Estimates from a network trained on simulations for known or invented materials (not calculations):

film of YF3 (101) on Ag2GeO3 (001)
functional: ML-r²SCAN+rVV10 with HSE06 band edges
valence band offset of YF3 with respect to Ag2GeO3: -4.34 eV

film of Cs2ZrCl6 (110) on ZnF2 (100)
functional: ML-r²SCAN+rVV10 with HSE06 band edges
valence band offset of Cs2ZrCl6 with respect to ZnF2: 1.83 eV

film of SrF2 (111) on MgB9N (0001), coincidence cell 2
functional: ML-r²SCAN+rVV10 with HSE06 band edges
valence band offset of SrF2 with respect to MgB9N: -5.18 eV

film of CaMg2Sb2 (0001) on ThCl4 (101)
functional: ML-r²SCAN+rVV10 with HSE06 band edges
valence band offset of CaMg2Sb2 with respect to ThCl4: 4.50 eV